# Neural-network predictions (not first-principles results)

## Ca3ScPd2Ru [I-4m2]
ML-r2SCAN results
N(EF): 0.460 per eV per atom

## CaAl2ThO6 [Cmcm]
ML-HSE06 results
estimated Eg (direct): 5.87 eV

## lithium calcium phosphate (LiCaPO4) [P31c]
ML-r2SCAN shifted to the HSE06 gap results
absorption threshold for vertical transitions at α = 1 μm⁻¹: 7.90 eV

## Tb2NiB10 [Pbam]
ML-r2SCAN results
imaginary part of the interband dielectric function at 1 eV: 18.7

## ReBe12 [I4/mmm]
ML-r2SCAN results
bulk resistivity × electron mean free path: 16.3 ×10⁻¹⁶ Ω m²

## UPdSb [P63/mmc]
ML-r2SCAN results
ħω_p (max): 1.71 eV

## Ca2Tl [P3m1]
ML-r2SCAN results
elastic stiffness constant C13: 15 GPa

## Sc3IrC3 [Cmcm]
ML-r2SCAN results
net magnetization: 0.001 Bohr magnetons per atom